Within ML-r2SCAN+rVV10, tetragonal K6Hf2In4Pt3I30 (P42) is found to have an electron effective mass m* of 1.71 mₑ. Ti33Sb17Se35Te15 glass was studied in ML-r2SCAN (remark: a learned potential made the glass), where its total dielectric constant (electronic + ionic) equals 27.2. Within ML-r2SCAN, CuBeO2 (I41/amd) (remark: without LO-TO splitting) is found to have an ω_max(Γ) of 808 cm⁻¹. the (10-11) rhombohedral Tb2MoRe3 surface (R-3m) was studied in ML-r2SCAN, where its r²SCAN ΔE_ads(S) equals -3.46 eV. The (104) surface of YZrPd6 (P4/mmm) was studied in ML-r2SCAN, where its work function Φ equals 4.25 eV. KNb0.5Sb0.5O3/SrTiO3 on GdScO3(001) was studied in an ML model of a dielectric-dependent hybrid + spin-orbit coupling (remark: this method failed a lab check), where its band offset CBM(SrTiO3) − CBM(KNb0.5Sb0.5O3) equals -0.51 eV. tetragonal CaLaIn5GaPt8 (P4/mmm) was studied in ML-r2SCAN, where its bulk modulus B equals 129 GPa. Fm-3m BaSe(100) on R-3 CaSnO3(0001) was studied in ML-r2SCAN+rVV10 (remark: this method failed a lab check), where its W_sep equals 0.62 J m-2.